At the ML-r2SCAN+U level, FH2NZn(001) (space group Pmm2) shows a valence band maximum below the vacuum level of 6.02 eV. According to ML-r2SCAN+rVV10, CrGeO3(0001) (space group R-3) has a valence band maximum below the vacuum level of 5.42 eV. According to ML-r2SCAN+rVV10, AsFeTe(001) (space group Pbca) has a valence band maximum below the vacuum level of 5.00 eV. At the ML-r2SCAN+D4 level, O3W(100) (space group Pnma) shows a valence band maximum below the vacuum level of 8.59 eV. At the ML-r²SCAN level, Cd3SeTe2(010) (space group Cc) shows a valence band maximum below the vacuum level of 5.68 eV. At the ML-r²SCAN level, AgFe2S3(110) (space group Cmce) shows a valence band maximum below the vacuum level of 5.88 eV. According to ML-r²SCAN, the (120) surface of Na2CdGeS4 (space group Pmn21) has a valence band maximum below the vacuum level of 5.36 eV. At the ML-r2SCAN+rVV10 level, AcClTe(211) (space group P4/nmm) shows a valence band maximum below the vacuum level of 5.09 eV. According to ML-r²SCAN, B5BiO10Zn(11-1) (space group P21/c) has a valence band maximum below the vacuum level of 6.82 eV. At the ML-r2SCAN+rVV10 level, F18MgNb2RhSn2(102) (space group I-42m) shows a valence band maximum below the vacuum level of 6.40 eV. At the ML-r2SCAN+rVV10 level, C17H12O4(001) (space group P-1) shows a valence band maximum below the vacuum level of 5.31 eV. According to ML-r²SCAN, HfO5W(11-1) (space group C2/c) has a valence band maximum below the vacuum level of 8.13 eV. According to ML-r²SCAN, C32H37BrO5(01-1) (space group P1) has a valence band maximum below the vacuum level of 5.24 eV. According to ML-r²SCAN, the (110) surface of Ra3In2O5F2 (space group I4/mmm) has a valence band maximum below the vacuum level of 4.57 eV. At the ML-r²SCAN level, Ru2STe3(100) (space group P21) shows a valence band maximum below the vacuum level of 4.94 eV. At the ML-r²SCAN level, MgO12Pu3Rb2(01-15) (space group R-3m) shows a valence band maximum below the vacuum level of 5.82 eV. According to ML-r2SCAN+rVV10, GaInTe3(20-1) (space group C2/m) has a valence band maximum below the vacuum level of 5.23 eV. According to ML-r²SCAN, B6BrCsK2S10(010) (space group Cm) has a valence band maximum below the vacuum level of 5.34 eV. According to ML-r²SCAN, the (11-22) surface of LaSbSiO6 (space group P-31c) has a valence band maximum below the vacuum level of 6.56 eV. At the ML-r²SCAN level, In6O13Ti2(11-20) (space group R-3) shows a valence band maximum below the vacuum level of 6.23 eV. According to ML-r2SCAN+rVV10, C3La2N6(10-11) (space group R-3c) has a valence band maximum below the vacuum level of 5.70 eV. At the ML-r²SCAN level, the (100) surface of Cs2CdGeS4 (space group I-4) shows a valence band maximum below the vacuum level of 5.74 eV. At the ML-r²SCAN level, GeHgO6Te(0001) (space group P-31c) shows a valence band maximum below the vacuum level of 7.24 eV. At the ML-r²SCAN level, As2MgMn2(10-12) (space group P-3m1) shows a valence band maximum below the vacuum level of 4.31 eV. According to ML-r2SCAN+rVV10, Mg2Sb2Sr2Te(01-15) (space group R-3m) has a valence band maximum below the vacuum level of 4.13 eV. According to ML-r2SCAN+rVV10, Ag2BeGeSe2Te2(12-2) (space group P-1) has a valence band maximum below the vacuum level of 5.48 eV. According to ML-r2SCAN+rVV10, H14C10S2BrN2(10-1) (space group P-1) has a valence band maximum below the vacuum level of 5.00 eV. According to ML-r2SCAN+U, Cu2MnO8Ti2(010) (space group Pmn21) has a valence band maximum below the vacuum level of 7.00 eV. At the ML-r2SCAN+rVV10 level, Cl15CsINa3Pb6(10-11) (space group P3) shows a valence band maximum below the vacuum level of 6.52 eV. According to ML-GGA-PBEsol, B2InMoO6(112) (space group C2/c) has a valence band maximum below the vacuum level of 5.21 eV. At the ML-r2SCAN+U level, CrCsO8S2(11-2) (space group C2/m) shows a valence band maximum below the vacuum level of 7.04 eV. According to ML-r²SCAN, Be8O23Te5(102) (space group P4/mmm) has a valence band maximum below the vacuum level of 7.46 eV.